Predictions of a model fitted to DFT

Calculations on monoclinic LaSeO3F in No. 11 with ML-r2SCAN shifted to the HSE06 gap + SOC yield a birefringence at long wavelengths of 0.150.

Calculations on monoclinic barium pentatitanate in No. 14 with ML-r2SCAN shifted to the HSE06 gap yield a birefringence at long wavelengths of 0.073.

With ML-r2SCAN shifted to the HSE06 gap, we obtain for RbV3O6(TeO3)2 in P63 a birefringence at long wavelengths of 0.175.

With ML-r2SCAN shifted to the HSE06 gap, we obtain for Ba2CaH6 in P-3m1 a birefringence at long wavelengths of 0.031.

Calculations on triclinic GdLiGeO4 in No. 2 with ML-r2SCAN shifted to the HSE06 gap yield a birefringence at long wavelengths of 0.033.

With ML-r2SCAN+rVV10 shifted to the HSE06 gap, we obtain for monoclinic BiGaBe3Se3S3 in No. 15 a birefringence at long wavelengths of 0.188.

With ML-r2SCAN+rVV10 shifted to the HSE06 gap, we obtain for tetragonal ThKCsCl6 in No. 129 a birefringence at long wavelengths of 0.0102.

With ML-r2SCAN shifted to the HSE06 gap, we obtain for monoclinic Mn2La2Si4O13 in No. 9 a birefringence at long wavelengths of 0.0135.

With ML-r2SCAN+U+rVV10 shifted to the HSE06 gap, we obtain for BaCoBr4 in I41/amd a birefringence at long wavelengths of 0.0271.

With ML-r2SCAN+rVV10 shifted to the HSE06 gap, we obtain for monoclinic CoRhSb6 in No. 12 a birefringence at long wavelengths of 0.069.

With ML-r2SCAN+rVV10 shifted to the HSE06 gap, we obtain for trigonal PrSbP2Se6 in No. 163 a birefringence at long wavelengths of 0.267.

With ML-r2SCAN+rVV10 shifted to the HSE06 gap, we obtain for tetragonal Rb2LiSbS4 in No. 82 a birefringence at long wavelengths of 0.0230.

Calculations on monoclinic InK2CsCl4 in No. 10 with ML-r2SCAN+rVV10 shifted to the HSE06 gap yield a birefringence at long wavelengths of 0.0075.

With ML-r2SCAN shifted to the HSE06 gap, we obtain for Na2Lu3(TeO3)4I3 in P2/c a birefringence at long wavelengths of 0.132.

With ML-r2SCAN shifted to the HSE06 gap, we obtain for triclinic CrMg2H6N3F3 in No. 2 a birefringence at long wavelengths of 0.081.

Calculations on orthorhombic CuFeCr3BaO6 in No. 62 with ML-r2SCAN+U shifted to the HSE06 gap yield a birefringence at long wavelengths of 0.122.